Machine-learning estimates, not calculations

formula; space group; system; functional; result
hexagonal La2O3; P-3m1, #164; vacancy–Mn defect pair (V_O–Mn_i); estimated HSE06; binding energy (positive if they attract) (v_O(+2) + Mn_i(+3) → v_O–Mn_i(+5)) -0.36 eV
diamond-cubic Ge; Fd-3m; Pt on Ge's site next to interstitial H; estimated HSE06; binding energy (positive if they attract) (Pt_Ge(0) + H_i(-1) → Pt_Ge–H_i(-1)) 1.47 eV
4H-CSi; -; Au–Ga defect pair (Au_Si–Ga_Si); ML-predicted HSE06; binding energy (positive if they attract) (Au_Si(0) + Ga_Si(0) → Au_Si–Ga_Si(0)) 0.44 eV
alpha-quartz SiO2; P3221; Ba on Si's site next to Hf on Si's site; ML-estimated HSE06; binding energy (positive if they attract) (Ba_Si(+1) + Hf_Si(0) → Ba_Si–Hf_Si(+1)) 0.92 eV
tetragonal HfO4Si; I41/amd, #141; Al–W defect pair (Al_Hf–W_Hf); ML-predicted HSE06; binding energy (positive if they attract) (Al_Hf(-1) + W_Hf(+2) → Al_Hf–W_Hf(+1)) 0.74 eV
monoclinic HfO2; P21/c; Lu on Hf's site next to N on O's site; ML-estimated HSE06; binding energy (positive if they attract) (between neutral defects) 1.63 eV
α-Al2O3; -; Be–Cl defect pair (Be_Al–Cl_i); ML-predicted HSE06; binding energy (positive if they attract) (Be_Al(+1) + Cl_i(+1) → Be_Al–Cl_i(+2)) 1.46 eV
wurtzite GaN; -; Zn–O defect pair (Zn_Ga–O_i); ML-HSE06; binding energy (positive if they attract) (Fermi level at the valence band's top) 0.96 eV
diamond cubic Si; -; In–K defect pair (In_Si–K_i); ML-HSE06; binding energy (positive if they attract) (In_Si(-1) + K_i(+1) → In_Si–K_i(0)) 0.61 eV
rhombohedral LaAlO3; R-3c; Sn on La's site next to Sr on La's site; estimated HSE06; binding energy (positive if they attract) (between neutral defects) 4.07 eV
cubic Cu2O; Pn-3m, #224; Li–Te defect pair (Li_Cu–Te_O); ML-HSE06; binding energy (positive if they attract) (Li_Cu(0) + Te_O(+2) + h⁺ → Li_Cu–Te_O(+3)) 0.74 eV
zinc-blende InP; F-43m, #216; Zn–Be defect pair (Zn_In–Be_i); estimated HSE06; binding energy (positive if they attract) (Zn_In(-1) + Be_i(+2) → Zn_In–Be_i(+1)) 1.05 eV
2H-MoS2; -; N–Y defect pair (N_S–Y_Mo); ML-HSE06; binding energy (positive if they attract) (Fermi level at the conduction band's bottom) -0.55 eV
2H-Se2W; -; C–Fe defect pair (C_Se–Fe_i); ML-estimated HSE06; binding energy (positive if they attract) (C_Se(-1) + Fe_i(+1) → C_Se–Fe_i(0)) 1.74 eV
monoclinic ordered Hf0.5Zr0.5O2; Pc, #7; C–F defect pair (C_Hf–F_i), alloy with ordered site occupancy; ML-estimated HSE06; binding energy (positive if they attract) (between neutral defects) 1.12 eV
romarchite (OSn); -; Ga–Ta defect pair (Ga_Sn–Ta_Sn); ML-predicted HSE06; binding energy (positive if they attract) (Ga_Sn(-1) + Ta_Sn(+1) → Ga_Sn–Ta_Sn(0)) 0.31 eV
zinc-blende Si0.5Ge0.5; F-43m, #216; Bi–Ni defect pair (Bi_Si–Ni_Ge), alloy with ordered site occupancy; estimated HSE06; binding energy (positive if they attract) (Bi_Si(+1) + Ni_Ge(-1) → Bi_Si–Ni_Ge(0)) 0.78 eV
rutile (O2Ti); -; C–F defect pair (C_O–F_i); estimated HSE06; binding energy (positive if they attract) (C_O(+6) + F_i(-1) → C_O–F_i(+5)) 0.71 eV
tetragonal GeO2; -; In–Ni defect pair (In_Ge–Ni_Ge); surrogate HSE06; binding energy (positive if they attract) (In_Ge(-1) + Ni_Ge(0) → In_Ge–Ni_Ge(-1)) 0.19 eV
α-BeO; -; As–Zr defect pair (As_O–Zr_Be); ML-estimated HSE06; binding energy (positive if they attract) (As_O(-1) + Zr_Be(+2) → As_O–Zr_Be(+1)) 2.74 eV
zinc-blende GaP; F-43m; Mn on Ga's site next to Ta on Ga's site; ML-HSE06; binding energy (positive if they attract) (Mn_Ga(-1) + Ta_Ga(+1) → Mn_Ga–Ta_Ga(0)) 0.68 eV
monoclinic O2Zr; P21/c, #14; C–Nb defect pair (C_Zr–Nb_Zr); ML-predicted HSE06; binding energy (positive if they attract) (between neutral defects) 0.31 eV
wurtzite AlN; P63mc, #186; Fe–Ga defect pair (Fe_Al–Ga_Al); ML-estimated HSE06; binding energy (positive if they attract) (Fe_Al(+1) + Ga_Al(0) → Fe_Al–Ga_Al(+1)) 0 eV
β-N4Si3; -; Nb–vacancy defect pair (Nb_Si–V_Si); ML-HSE06; binding energy (positive if they attract) (Nb_Si(+1) + v_Si(-1) → Nb_Si–v_Si(0)) 1.95 eV
cubic AsB; -; As–Na defect pair (As_B–Na_i); ML-HSE06; binding energy (positive if they attract) (As_B(+2) + Na_i(+1) → As_B–Na_i(+3)) -0.97 eV
bixbyite O3Sc2; -; As–Ti defect pair (As_O–Ti_Sc); ML-HSE06; binding energy (positive if they attract) (between neutral defects) 2.46 eV
monoclinic GaInO4Zn; P2/m, #10; Nb–Re defect pair (Nb_Zn–Re_In), alloy with ordered site occupancy; estimated HSE06; binding energy (positive if they attract) (Fermi level at the valence band's top) -3.22 eV
beta-Ga2O3; -; C–vacancy defect pair (C_O–V_Ga); ML-predicted HSE06; binding energy (positive if they attract) (Fermi level at the conduction band's bottom) -0.43 eV
CuAu-I ordered InGaAs2; P-4m2; Ge on In's site next to I on As's site, an ordered alloy; surrogate HSE06; binding energy (positive if they attract) (Ge_In(+1) + I_As(+2) → Ge_In–I_As(+3)) -0.86 eV
rutile O2Sn; P42/mnm, #136; Ba–Y defect pair (Ba_Sn–Y_Sn); estimated HSE06; binding energy (positive if they attract) (between neutral defects) 1.16 eV
zinc-blende SZn; F-43m, #216; Ag–C defect pair (Ag_Zn–C_i); ML-estimated HSE06; binding energy (positive if they attract) (Fermi level at the valence band's top) 0.94 eV